Estimates from a network trained on simulations for real and hypothetical materials:

ML-r2SCAN predicts that K6Cu9(PO4)8 [P-1] has a separation of the two highest valence bands in the VBM spin channel of 0.02 eV.

ML-r2SCAN+U gives Mg$_{30}$HgNiO$_{32}$ [P4/mmm] a separation of the two highest valence bands in the VBM spin channel of 0.13 eV.